Estimates, from a fitted model

For each compound: ML-estimated volume per atom V₀ [Å³]; ML-estimated thermal conductivity [W/(m K)]; ML-estimated Debye temperature [K]; ML-estimated enthalpy of formation [eV/atom]; ML-estimated temperature of fusion [kelvins]
PNa3PbSi2O3 17.89 1.91 310 -1.69 1100
CaInSbP2O7 15.15 1.79 320 -2.35 1100
Li3H2OsO6 10.19 2.44 340 -1.55 730
NiRhF6 (space group R-3) 11.98 3.64 330 -1.88 860
Nb3Ag7NCl13 22.8 0.366 150 -0.96 700
Ta6Sn4O19 13.10 2.25 370 -2.62 1600
Cs2Ca2GdH9 17.55 1.67 270 -0.54 990
C5H8P6O4N6Au8 14.83 2.03 180 -0.26 690
CsNaCdS2 28.0 0.96 210 -1.16 1200
FeSe6ClF6 (space group P2/c) 20.7 0.98 180 -1.21 510